Machine-learning estimates for real and hypothetical materials (not simulated directly):

Calculations on HfGe2Zn in P63/mmc with ML-r2SCAN yield a plasma frequency ωp of 3.99 eV. With ML-r2SCAN, we obtain for Te4As3PN4 in Pca21 a compression modulus of 17.8 GPa.